compound; space group; case; functional; remark; result
Rh2CaLaSi2; P4mm, No. 99; -; ML-r2SCAN meta-GGA; -; intraband plasma frequency 3.15 eV
amorphous Si41Se59; -; -; ML-r²SCAN+D3; a learned potential made the glass; per-atom formation energy -0.33 eV atom⁻¹
76Ta2O5·15Nb2O5·9P2O5 glass; -; -; ML-r2SCAN meta-GGA; a learned potential made the glass; zero-frequency dielectric constant 17.9
RuB2(110) (ruthenium diboride structure)–Pd(001) interface; -; -; ML-r²SCAN+rVV10; this method failed a lab check; interfacial cleavage energy 4.21 J m⁻²
43ZnO·32ZrO2·16MgO·9SnO2 glass; -; -; ML-r²SCAN+rVV10; a learned potential made the glass; energy of formation ΔEf -2.59 eV atom⁻¹
ZnNi3Ba3; Cmcm, No. 63; (010) surface plane; ML-r2SCAN meta-GGA; -; work function 1.97 eV
IrGa deposited on c-BN(110); -; -; ML-r²SCAN with HSE06 band edges; this method failed a lab check; barrier height ΦBn 2.85 eV
Sc6W5; P63/mcm, No. 193; (11-24) surface plane; ML-r2SCAN meta-GGA; -; work function 3.29 eV